Calculated results with some random noise added

With approximate r2SCAN, we obtain for substitutional Ga on the Ir sublattice diffusing with a Ir vacancy in Ir (fcc) a migration barrier (in all three dimensions) of 2.5 eV.

Calculations on Ge_int, q = +2 in zinc-blende InP with approximate r2SCAN yield a kinetic barrier to long-range diffusion (in all three dimensions) of 0.86 eV.

Calculations on Li atom at an interstitial site in charge state +1 in GaSb (F-43m) (zinc-blende) with approximate r2SCAN yield a hopping barrier for long-range diffusion (in all three dimensions) of 0.31 eV.

With approximate HSE06, we obtain for the interstitial C atom carrying total charge +4 in Y2O3 (Ia-3) (bixbyite) a long-range migration barrier (in all three dimensions) of 2.23 eV.

Calculations on the Co interstitial in charge state +2 in monoclinic ZrO2 (unpaired electrons: 1) with approximate r2SCAN (remark: If the spin changes on the way, to 3 unpaired electrons, the barrier in r2SCAN could be as low as 2.90 eV; If the spin changes on the way, to 3 unpaired electrons, the barrier in HSE06 could be as low as 2.59 eV) yield a migration barrier (along [1 0 1]) of 3.14 eV.

Calculations on the interstitial In atom [+3] in Al2O3 (R-3c) (corundum) with approximate HSE06 yield a kinetic barrier to long-range diffusion (in all three dimensions) of 3.84 eV.

Calculations on the +1 state of Se on the Si site paired with a Si vacancy in SiC (F-43m) (3C, unpaired electrons: 1) with approximate HSE06 yield a migration enthalpy (in all three dimensions) of 6.71 eV.

Calculations on mobile interstitial Be in the +2 charge state in SiGe (ordered zinc-blende) with approximate r2SCAN yield a migration barrier (in all three dimensions) of 0 eV.